Estimates from a network trained on simulations (not first-principles results).

ML-DFT-r2SCAN run on Sr5Hf2In6Ge8 (Cm) finished: estimated band gap with spin-orbit coupling = 0.0 eV
ML-DFT-r2SCAN run on Pt2BiTe (P-6m2) finished: absorption of a small sphere in water (400 to 700 nm) = 18 μm²/μm³